Estimates, from a fitted model

ML-estimated fundamental band gap [eV]:
orthorhombic Ag2CaSe4Si (space group I222, #23): 1.65
Rb2SiSe3: 2.71
La0.6Gd1.4Ti2O7: 3.65
Na0.3Li2.7PS4: 3.59
Cu0.2Ni0.8O: 2.51
SrMgGeSe4: 2.41
Cd0.06Mn0.94Cl2: 5.24
SrFe2B2O7: 2.25
CsTmSnS4 (space group P212121): 2.64
Li0.3Rb0.7BiO2 (space group I41/amd): 2.80
Na2Sb8Se3: 0.99
LiSiAsS4 (space group Pnnm): 2.72
Cs2Nb2BaO7: 3.48
Cr4Mg3PdCd13S23: 1.67
cubic Zn4Sm1.8B4.2O13 (space group I-43m, #217): 4.18
KP2H8Ge0.8Si1.2NO6: 5.36
KCd3InS5 (space group P1): 2.51
Sn0.41Te0.59O: 2.15
Ge2F6Se: 4.60
Cu8Si0.94Ge0.06S6: 1.79
LaCuS0.8Se0.2O: 2.94
CdS0.07O0.93: 2.36
Tl3In2Sb3Te9: 0.39
Cd3AgPSe4.5S1.5: 1.95
Dy0.3Sm0.7VO4: 3.53
Cu2Zn0.92Cd0.08SnS4: 1.50
Ce0.5La0.5Ho3S6: 1.68
RbAsSe3: 1.74
Dy3Mg3PSe4Br10: 2.62
Tm3MnS7: 1.75
SbC18Se2Br15: 1.89
Sr2As2O7: 4.81